At the ML-r2SCAN level, Pt$_2$SeBr$_2$ (#141) shows a r2SCAN gap without SOC of 1.21 eV.
At the ML-r2SCAN level, SeS2 (C2/m) shows a r2SCAN gap without SOC of 1.27 eV.
At the ML-r2SCAN level, BaAg2GeSe2S2 (C2) shows a r2SCAN gap without SOC of 0.65 eV.
At the ML-r2SCAN level, Tl$_3$RbI$_4$ (#65) shows a r2SCAN gap without SOC of 2.70 eV.
At the ML-r2SCAN level, GaNaPH (#25) shows a r2SCAN gap without SOC of 2.10 eV.
According to ML-r2SCAN, Sn$_2$Sr$_3$P$_4$ (#14) has a r2SCAN gap without SOC of 1.15 eV.
At the ML-r2SCAN level, Sn$_3$SrCl$_8$ (#166) shows a r2SCAN gap without SOC of 3.02 eV.
According to ML-r2SCAN, GaSi$_3$C$_3$N (#6) has a r2SCAN gap without SOC of 2.86 eV.